Machine-learning estimates, not calculations

compound; theory; remark; work of interfacial separation [J/m2]
I4/m Ta4N5(001)/I4/m Ti4O5(001) interface; ML-predicted r2SCAN+rVV10; -; 3.54
I4/m Ti5Te4(110)/P-3m1 SrMg2Sb2(10-11) interface; ML-predicted r2SCAN+rVV10; this method failed a lab check: work of separation; 0.52
P-6m2 InSe(0001)/P-3m1 AgScSe2(0001) interface; ML-predicted r2SCAN+rVV10; -; 0.6
P63/mmc Pt2Si3(0001) on P-3m1 BaMg2As2(0001); ML-predicted r2SCAN+rVV10; this method failed a lab check: work of separation; 1.53
Fm-3m CoSi2(111)/P42/mnm TaO2(100) interface; ML-predicted r2SCAN+rVV10; -; 1.32
Fd-3m Ti2C(111)/Pm-3m Ti3AlN(111) interface; ML-predicted r2SCAN+rVV10; -; 5.8
Pm-3m BaMoO3(111)/P6/mmm BaAg5(0001) interface; ML-predicted r2SCAN+rVV10; -; 1.93
Pm-3m YbIn(111)/P63/mmc Re(10-10) interface; ML-predicted r2SCAN+rVV10; -; 3.16
Pm-3m MgAu(110) on P4/mmm TiAl(001); ML-predicted r2SCAN+rVV10; -; 3.02
Pm-3m YPd3(100)/Pmmn TaNi3(001) interface; ML-predicted r2SCAN+rVV10; -; 3.49
Pm-3m TiIr3(110)/Fd-3m MgAl2O4(110) interface; ML-predicted r2SCAN+rVV10; this method failed a lab check: work of separation; 2.15
P63/mmc Zn(0001)/P41212 SiO2(001) interface; ML-predicted r2SCAN+rVV10; this method failed a lab check: work of separation; 1.11
Im-3m Fe(100)/P213 PtAl(111) interface; ML-predicted r2SCAN+rVV10; -; 3.19
P42/mnm MoO2(100)/P6/mmm YSi2(10-10) interface; ML-predicted r2SCAN+rVV10; -; 1.87
Fm-3m Pt(110) on Fm-3m NbN(100); ML-predicted r2SCAN+rVV10; -; 3.34
Pbcn Mo2C(111)/P63/mmc Mg(10-10) interface; ML-predicted r2SCAN+rVV10; -; 2.66